Rough figures, taken from calculations and perturbed at random

{"formula": "monoclinic ZrO2", "case": "Ga on Zr's site next to Si on Zr's site", "xc": "approximate HSE06", "binding energy (positive if they attract) (Ga_Zr(-1) + Si_Zr(0) → Ga_Zr–Si_Zr(-1)) [eV]": 1.29}
{"formula": "wurtzite AlN", "case": "C on N's site next to Li on Al's site", "xc": "approximate HSE06", "remark": "C_N–Li_Al can rearrange into a lower defect", "neutral binding energy [eV]": 0.96}
{"formula": "rhombohedral LaAlO3", "case": "Si_Al-H_i pair", "xc": "approximate HSE06", "binding energy associated with Si_Al(+1) + H_i(-1) → Si_Al–H_i(0) [eV]": 0.49}
{"formula": "diamond cubic Si", "case": "Pt occupying one Si site adjacent to interstitial H", "xc": "approximate HSE06", "binding energy (positive if they attract) (Pt_Si(-1) + H_i(+1) → Pt_Si–H_i(0)) [eV]": 1.31}
{"formula": "wurtzite ZnO", "sg": "P63mc", "case": "complex of S replacing an O atom and a Sn_Zn substitution", "xc": "approximate HSE06", "stabilization energy of the pair in S_O(0) + Sn_Zn(+2) → S_O–Sn_Zn(+2) [eV]": -0.48}
{"formula": "rutile TiO2", "case": "F on the O sublattice as a nearest neighbour of F at a site normally held by O", "xc": "approximate HSE06", "remark": "sensitive to the host's soft mode", "equilibrium binding energy at mid-gap [eV]": 0.13}
{"formula": "wurtzite GaN", "sg": "P63mc", "case": "Li on the Ga sublattice adjacent to an extra H atom between lattice sites", "xc": "approximate HSE06", "charge-neutral pair binding energy [eV]": 4.62}
{"formula": "crystalline InGaZnO4, with Ga and Zn ordered in rows", "case": "interstitial F beside Al on the Zn site", "xc": "approximate HSE06", "remark": "the host may rearrange around Al_Zn–F_i(+1); F_i can rearrange into a lower defect", "energy lowering upon pairing, Al_Zn(+1) + F_i(0) → Al_Zn–F_i(+1) [eV]": 0.15}